# Learned estimates of DFT results for materials that may not exist (not first-principles results)

At the ML-HSE06 level, Sc3InAgTe6 [P-1] shows a predicted electronic band gap of 0.13 eV.
According to ML-r²SCAN+rVV10 with HSE06 band edges, Pd(111) on MgTiO3(10−14) (ilmenite structure) has a φBn of 1.75 eV.
At the ML-r²SCAN level, the (100) surface of BaSrCaBr4Cl2 [I4mm] shows a specific surface energy of 0.24 J m⁻².
According to ML-r²SCAN, the aluminum indium gallium silicide Al3InGa3Si [Cmcm] has a B0 of 67 GPa.